Estimates, from a fitted model

Columns: ML-estimated energy gap [eV]; ML-estimated bulk modulus [gigapascals]; ML-estimated isotropic shear modulus [gigapascals]
NaSc0.79Fe0.21O2, 3.37, 116, 65
CoHoRbSe3, 1.24, 28.8, 15.6
AsCl₀.₀₁F₂.₉₉, 6.16, 9.3, 7.0
B16 Cd3 K2 O28, 4.51, 75, 39.9
Pb1 S3 Tl4, 0.85, 24.1, 12.5
Ge3 Hg1 K2 Se7 Sn1, 1.79, 21.5, 11.3
S4 Sn1 Sr1 Zn1, 2.86, 37.6, 20.2
monoclinic Ba1 Ge2 Mn1 O6 (space group #15), 3.23, 85, 40.1
cubic AlP₀.₉₇Sb₀.₀₃ (space group #216), 2.29, 89, 48.1
Bi1 Mg1 O1 P1, 0.70, 56, 27.3
As1 Ga1 S1 Sn1, 0.96, 42.6, 24.4
Mo3 Ni1 S4, 0.48, 107, 49.2
La1 Ni1 S1 Te1, 0.52, 70, 31.7
MoS₀.₃₂Se₁.₆₈, 1.62, 48.0, 34.4
Y₀.₀₅YbLa₀.₉₅S₃, 1.73, 77, 33.7
Li₀.₂Cs₀.₈MgSb, 1.04, 22.2, 14.9
F1 Hf1 N1, 3.33, 182, 92
Al₀.₆₆In₀.₃₄P, 2.36, 80, 41.9
Sb₂.₄Ge₀.₆S₂, 0.99, 36.8, 19.9
Cd1 Cl7 Fe3, 3.41, 24.5, 11.2
Rb2As5, 1.53, 12.7, 6.9
BaHg0.6Pb0.4O2, 2.52, 58, 22.2
Rb₁.₆K₀.₄SeCl₆, 2.63, 15.5, 7.6
K₂Pt₀.₉₅Mn₀.₀₅F₆, 3.01, 27.0, 13.4